Surrogate-model predictions

Task: estimate the estimated r²SCAN+rVV10 result for Ba(110)/N-terminated ε-Fe2N-structured Ta2N(11−21) (remark: this method has passed no lab check, and failed one on pairs that react).
Answer: work of separation W_sep 1.7 J m⁻²

Task: estimate the estimated r²SCAN+rVV10 result for Fm-3m CoSi2(110) on Fm-3m HfB12(111).
Answer: work of separation W_sep 4.1 J m⁻²

Task: estimate the estimated r²SCAN+rVV10 result for a V3S(110)/HfSe3(001) stack (remark: this method failed a lab check: work of separation).
Answer: work of separation W_sep 1.6 J m⁻²

Q: What does estimated r²SCAN+rVV10 give for La(001) on SiO2(101) (α-cristobalite structure) (remark: this method failed a lab check: a work of adhesion's change between two substrates)?
A: The work of separation W_sep is 0.3 J m⁻².

Q: What does estimated r²SCAN+rVV10 give for a LiPd(10-11)/Al(100) stack?
A: The work of separation W_sep is 2.8 J m⁻².

Q: What does estimated r²SCAN+rVV10 give for Cr(110)/ilmenite-structured MgTiO3(10−14) (remark: this method failed a lab check: a work of adhesion's change between two substrates)?
A: The work of separation W_sep is 1.8 J m⁻².

Q: What does estimated r²SCAN+rVV10 give for a V3S(110)/RbHgF3(100) stack (remark: this method failed a lab check: work of separation)?
A: The work of separation W_sep is 3.8 J m⁻².

Task: estimate the estimated r²SCAN+rVV10 result for a NbSe2(0001)/Sr3P2O8(0001) stack (remark: this method failed a lab check: work of separation).
Answer: work of separation W_sep 0.4 J m⁻²

Task: estimate the estimated r²SCAN+rVV10 result for P4/mmm CoPt(001) on Fm-3m BaSe(100) (remark: this method failed a lab check: work of separation).
Answer: work of separation W_sep 1.3 J m⁻²

Q: What does estimated r²SCAN+rVV10 give for an AlGaAs2(100) [zincblende (110)]/Sc2Se3(001) stack?
A: The work of separation W_sep is 1.3 J m⁻².

Task: estimate the estimated r²SCAN+rVV10 result for a TaNi2(110)/Ge(100) stack (remark: this method failed a lab check: work of separation).
Answer: work of separation W_sep 2.7 J m⁻²

Q: What does estimated r²SCAN+rVV10 give for Ir(001)/orthorhombic perovskite-structured LaInO3(010) (remark: this method failed a lab check: a work of adhesion's change between two substrates)?
A: The work of separation W_sep is 2.5 J m⁻².

Task: estimate the estimated r²SCAN+rVV10 result for a Pd3B(010)/ZrB12(110) stack.
Answer: work of separation W_sep 3.2 J m⁻²

Q: What does estimated r²SCAN+rVV10 give for a Cr2AlC(0001)/NaScO2(0001) stack (remark: this method failed a lab check: work of separation)?
A: The work of separation W_sep is 0.7 J m⁻².

Task: estimate the estimated r²SCAN+rVV10 result for Pm-3m ScPt3(111) on P21/c MoO2(100).
Answer: work of separation W_sep 2.5 J m⁻²

Task: estimate the estimated r²SCAN+rVV10 result for a TaB(111)/CoSi2(111) stack.
Answer: work of separation W_sep 3.5 J m⁻²